A fitted model's guesses for materials that may not exist (not simulated directly)

orthorhombic Y$_{4}$C$_{5}$(010) on a M'-type GdTaO$_{4}$(001) substrate, lattice match 2 by ML-r2SCAN+rVV10 (remark: this method failed a lab check) → ideal work of separation (W$_{sep}$) 1.7 J m-2
interface of AlP$_{0.3125}$Sb$_{0.6875}$ with AlSb on a (001) In$_{0.375}$Al$_{0.625}$As substrate by ML-HSE06 + spin-orbit coupling (remark: this method failed a lab check) → barrier height for electrons going from AlP$_{0.3125}$Sb$_{0.6875}$ to AlSb 0.1 eV
Al0.3125Ga0.6875N/In0.1875Al0.8125N on GaN(0001) by ML-HSE06 + spin-orbit coupling (remark: this method failed a lab check) → barrier height for electrons going from Al$_{0.3125}$Ga$_{0.6875}$N to In$_{0.1875}$Al$_{0.8125}$N 0.0 eV
monoclinic Br27 Pa3 Si1 Sr3 Tl6 (C2/c) by ML-r2SCAN and r2SCAN+rVV10 → total (electronic + ionic) dielectric constant 10
orthorhombic Au2 Mn3 (Pnma) by ML-DFT-r2SCAN → elastic shear modulus 45 GPa
Sc5SbAs4 (I4/m), (310) surface by ML-DFT-r2SCAN → specific surface energy 0.7 J m-2
orthorhombic B2 Ba1 Cl1 H1 O6 Sn1 (Fdd2), Cl$_\text{i}$ center by ML-DFT-HSE06 (remark: further charges may be stable) → (+1/0) level relative to the valence band maximum 1.9 eV
tetragonal Al2 Ir3 Mg1 (P4/mmm) by ML-DFT-r2SCAN → bulk modulus K 216 GPa
Ca2Ag4Ga5 (Immm) by ML-DFT-r2SCAN → bulk modulus K 69 GPa
tetragonal In5 Li1 S4 Se4 (P$\bar{4}$2m) by ML-HSE06 with spin-orbit coupling where it matters, averaged at 300 K, over all directions → avg. m$_{h}$* at the HSE06 level 1.3 m_0
amorphous P20Si9Te42S29 by ML-r2SCAN with HSE06's shift (remark: a learned potential made the glass; this method failed a lab check) → estimated Tauc gap 0.9 eV
interface of InP with Al$_{0.1875}$Ga$_{0.8125}$As$_{0.5625}$Sb$_{0.4375}$ on a (001) In$_{0.375}$Al$_{0.625}$As substrate by ML-HSE06 + spin-orbit coupling (remark: this method failed a lab check) → barrier height for electrons going from InP to Al$_{0.1875}$Ga$_{0.8125}$As$_{0.5625}$Sb$_{0.4375}$ 0.3 eV
Ni(001)/V-terminated V$_{3}$Si(001) by ML-r2SCAN+rVV10 (remark: this method failed a lab check) → separation work 4.9 J m-2
hexagonal Hf(0001) contact on trigonal La$_{2}$O$_{2}$S(0001) by ML-r2SCAN+rVV10 with HSE06 band edges (remark: this method failed a lab check) → Schottky barrier height for electrons 0.6 eV
VRh$_{3}$/GaAs(110) stack by ML-r2SCAN with HSE06 band edges (remark: this method failed a lab check) → Schottky barrier height for electrons 0.6 eV
rhombohedral Fr2 Nb1 O12 Te3 (R$\bar{3}$m), (20$\bar{2}$5) face by ML-DFT-r2SCAN → specific surface energy 0.7 J m-2
monoclinic Hf1 Na4 Se4 (Pc) by ML-DFT-HSE06 → estimated E$_{g}$ 3.5 eV
tetragonal C4 La5 Mg3 (P4/mbm), migration of the Mg interstitial, path: the easiest by ML-r2SCAN on a learned potential's paths → migration energy 0.3 eV
monoclinic Cu15 Li1 Mo8 O32 (C2) by ML-r2SCAN+U → bulk modulus K 43 GPa
Al$_{2}$O$_{3}$ with a NbSc metal gate by ML-DFT-r2SCAN (remark: a learned potential made the glass; this method failed a lab check) → EWF 3.5 eV
tetragonal B2 Ru5 W1 Zr2 (P4/mbm), (110) face by ML-DFT-r2SCAN → specific surface energy 3.0 J m-2
monoclinic NdS$_{2}$(100)/tetragonal ThOSe(001) by ML-r2SCAN+rVV10 with HSE06 band edges (remark: 4f levels left out) → barrier height for holes going from NdS$_{2}$ to ThOSe 0.2 eV
orthorhombic As1 Cu1 La1 (Pnma) by ML-r2SCAN+rVV10 → elastic shear modulus 46 GPa
BaZrO3/Ba0.5Ca0.5ZrO3 on BiScO3(001) by an ML model of a dielectric-dependent hybrid + spin-orbit coupling (remark: this method failed a lab check) → barrier height for electrons going from BaZrO$_{3}$ to Ba$_{0.5}$Ca$_{0.5}$ZrO$_{3}$ 0.2 eV
Cs4SnGeS6 (Cm) by ML-r2SCAN+rVV10 → estimated E$_{g}$ 2.7 eV
hexagonal Co3 Ga2 Nd1 (P6/mmm) by ML-DFT-r2SCAN (remark: 4f levels left out) → estimated E$_{g}$ 0.0 eV
interface of In$_{0.375}$Ga$_{0.625}$As$_{0.1875}$Sb$_{0.8125}$ with AlSb on a (001) InAs substrate by ML-HSE06 + spin-orbit coupling (remark: this method failed a lab check) → barrier height for holes going from In$_{0.375}$Ga$_{0.625}$As$_{0.1875}$Sb$_{0.8125}$ to AlSb 0.4 eV
orthorhombic Au1 Ca2 Na1 Rh1 Se5 (Cmce) by ML-DFT-r2SCAN → plasma energy 2.1 eV
interface of In$_{0.375}$Al$_{0.625}$As$_{0.1875}$P$_{0.8125}$ with InP on a (110) GaAs substrate by ML-HSE06 + spin-orbit coupling (remark: this method failed a lab check) → barrier height for electrons going from In$_{0.375}$Al$_{0.625}$As$_{0.1875}$P$_{0.8125}$ to InP -0.3 eV
cubic Al1 La3 N4 (P$\bar{4}$3m), N$_\text{i}$ center by ML-r2SCAN with HSE06 band edges (remark: further charges may be stable) → (+1/0) level relative to the valence band maximum 0.9 eV
melt-quenched amorphous Fe$_{58}$B$_{37}$Ni$_{5}$ by ML-DFT-r2SCAN (remark: a learned potential made the glass) → formation energy per atom (E$_{form}$) 0.0 eV per atom
SiC(110) [F$\bar{4}$3m]/cubic GaP(110) by ML-r2SCAN+rVV10 with HSE06 band edges → barrier height for holes going from SiC to GaP -0.8 eV